Please note that all values here are machine-learned estimates of the indicated method's results, not actual calculations or measurements. Some random noise has been added.

Using estimated HSE06, we find that the pair stabilization energy (energy saved by combining two neutral defects into a neutral complex) for an extra Au atom between lattice sites and the Al_i defect in adjacent positions in the bixbyite Sc2O3 lattice is about 3.16 eV.
The estimated HSE06 result for the defect-defect binding energy of a pair of adjacent defects in bixbyite Sc2O3 comprising a single Ag atom replacing Sc and a single Ni interstitial (remark: all defects neutral) is about 5.4 eV.
The estimated HSE06 prediction for the association energy (energy released on pairing, with all species neutral) of a single C atom replacing Se and the Sb-on-Se substitution in adjacent positions in the bulk 2H-WSe2 lattice is about 0.5 eV.
Note that the estimated HSE06 defect-pair binding energy for a complex of Ti at a site normally held by Ga and the Mo-on-Ga substitution at nearest-neighbour separation in Ga2O3 (C2/m) (remark: all defects neutral) is 0.1 eV.
Entry for a complex of Zn at an interstitial site and an interstitial N atom at nearest-neighbour separation in SnO: estimated HSE06 neutral-pair binding energy = 1.38 eV.
[estimated HSE06] The binding energy (cost of moving the two defects far apart, all species neutral) for SiO2 (P3221) with H occupying one O site sitting right next to the Te_O substitutional defect is 0.16 eV.
When the 1NN complex of substitutional Sb on the Zn site with one Te atom in place of a host Se atom in ZnSe (F-43m) is treated with estimated HSE06, the neutral complex binding energy is 0.8 eV.
What does estimated HSE06 give for the neutral-pair binding energy of a complex of a single Cu interstitial and an extra Mn atom between lattice sites at nearest-neighbour separation in α-Al2O3? -0.1 eV.
Density functional theory with estimated HSE06 puts the pair binding energy (energy of the isolated neutral defects minus that of the neutral pair) for Fe substituting for Mo in the first coordination shell of the Cl-on-S substitution in bulk 2H-MoS2 at 1.3 eV.
Estimated HSE06 predicts the pairwise binding energy for a complex of a single H atom replacing O and the Pt interstitial at nearest-neighbour separation in InGaZnO4 (remark: all defects neutral) to be about 2.9 eV.
For reference, the estimated HSE06 pair binding strength (energy by which the neutral pair lies below its separate neutral constituents) for a single Ru interstitial next to N at an interstitial site in zinc-blende ZnTe is about 2.98 eV.
